Within ML-r²SCAN+rVV10, CrRb4S4 [P42/nmc] is found to have an estimated VBM–CBM gap of 1.08 eV.